We used a machine-learned model to estimate what the named method would give for every value below; these are not calculations or measurements. Some random noise has been added.

With exchange and correlation described by surrogate HSE06, the sequential binding energy (energy with which the preformed neutral cluster holds one further neutral interstitial) for the defect in Ge made by adding the Co interstitial to a complex of one vacancy and three B on adjoining lattice sites is 2.9 eV.
In the case of the nearest-neighbour pair of the Cr-on-Si substitution and a substitutional Zn atom in silicon (remark: all defects neutral), the pairwise binding energy from surrogate HSE06 is about 1.0 eV.
The table lists the surrogate HSE06 pair binding energy (neutral charge states, negative if unbound) for one Cu atom in an interstitial position with the Zr interstitial as its nearest neighbour in silicon as 0.68 eV.
The surrogate HSE06 value of the defect-pair binding energy for a single Cl interstitial and an extra Zr atom between lattice sites on neighbouring sites in Si (remark: all defects neutral) is about 1.3 eV.
